{"compound": "MnRhZn4", "space_group": "Immm", "system": "neutral Mn vacancy, Mn-rich", "method": "ML-r²SCAN", "formation energy [eV]": 0.9}
{"compound": "strontium arsenide", "space_group": "Pnma", "method": "ML-r²SCAN+rVV10", "formation energy [eV per atom]": -1.4}
{"compound": "Ca3Ga2P4", "space_group": "C2/c", "system": "manganese incorporated on the gallium sublattice (MnGa)", "method": "ML-HSE06", "remark": "further charges may be stable", "transition level above valence band (+1/0) [eV]": 0.0}
{"compound": "Ta", "space_group": "Im-3m", "system": "dilute Al solute", "method": "ML-r²SCAN", "heat of solution from its element [eV]": -0.4}
{"compound": "Li2MgSnTe4", "space_group": "Ibca", "system": "nitrogen incorporated on the tellurium sublattice (NTe)", "method": "ML-HSE06", "remark": "further charges may be stable", "transition level above valence band (0/-1) [eV]": 0.2}
{"compound": "a-Al0.61Zn0.39O1.305", "method": "ML-r²SCAN with HSE06's shift", "remark": "a learned potential made the glass; this method failed a lab check", "predicted Tauc gap [eV]": 3.9}
{"compound": "W3N4", "space_group": "Pm-3m", "system": "(100) surface", "method": "ML-PBEsol", "surface energy [J/m²]": 1.1}
{"compound": "Sc2MoTc3", "space_group": "P63/mmc", "method": "ML-PBEsol", "formation energy [eV per atom]": -0.2}